Predictions of a model fitted to DFT for real and hypothetical materials (not first-principles results).

ML-r²SCAN gives Rh/Te site exchange in Rh5Te8 [#164] (charge: 0) a defect formation energy E_form of a closely spaced antisite pair of 3.19 eV. ML-r2SCAN+rVV10 gives C/N site exchange in C3H5N [#62] (charge: 0) a defect formation energy E_form of a closely spaced antisite pair of 0.69 eV.